Surrogate-model predictions

- wurtzite GaN, nearest-neighbor pair of a Mn_i interstitial and P replacing a N atom: estimated HSE06 binding energy of the complex formed via P_N(0) + Mn_i(+2) → P_N–Mn_i(+2) 0.33 eV
- bixbyite In2O3, single Ca atom replacing In directly beside the In_O substitutional defect: surrogate HSE06 stabilization energy of the pair in Ca_In(-1) + In_O(+5) → Ca_In–In_O(+4) 3.1 eV
- germanium, Ga occupying one Ge site in the first coordination shell of a single Zn atom replacing Ge: ML-estimated HSE06 (remark: shallow levels aren't counted) transition level above valence band (-2/-3) 0.5 eV
- crystalline InGaZnO4, with Ga and Zn ordered in rows, Li_Zn substitutional defect as a nearest neighbour of Mg occupying one In site: surrogate HSE06 binding energy (positive if they attract) (Li_Zn(-1) + Mg_In(-1) → Li_Zn–Mg_In(-2)) -0.37 eV
- bulk hexagonal BN, Ti on B's site next to a vacancy of N: ML-predicted HSE06 (remark: shallow levels aren't counted) position of the +1/0 level above the VBM 2.18 eV
- wurtzite AlN (P63mc), Hf-on-Al substitution adjacent to the P-on-N substitution: ML-HSE06 (remark: shallow levels aren't counted) +1/0 thermodynamic level (from VBM) 4.6 eV
- Cu2O, Mo interstitial with charge +4, cuprite: ML-estimated r2SCAN migration barrier 1.14 eV
- bulk 2H-WS2, In_W-Lu_W complex: ML-HSE06 (remark: shallow levels aren't counted) transition level below conduction band (-1/-2) 1.06 eV
- monoclinic HfO2, P on O's site next to interstitial H: ML-estimated HSE06 (remark: shallow levels aren't counted) transition level above valence band (+6/+4) 1.65 eV
- sapphire (Al2O3), La on Al's site next to S on O's site: ML-HSE06 (remark: shallow levels aren't counted) transition level above valence band (+1/0) 2.14 eV
- CuAu-I ordered InGaAs2, Y on the In sublattice directly beside Li occupying one In site, an ordered alloy: estimated HSE06 (remark: shallow levels aren't counted) CBM-referenced depth of ε(0/-1) 0.57 eV
- rutile SnO2 (P42/mnm), V_Sn-Mn_i complex: ML-HSE06 (remark: shallow levels aren't counted) position of the +1/-1 level above the VBM 1.92 eV